Surrogate-model predictions

Task: estimate the ML-estimated r2SCAN+rVV10 result for a Mo$_2$B(211) (I4/mcm)/BaO(100) (Fm$\bar{3}$m) junction (remark: this method failed a lab check: work of separation).
Answer: interfacial work of separation 1.6 J/m²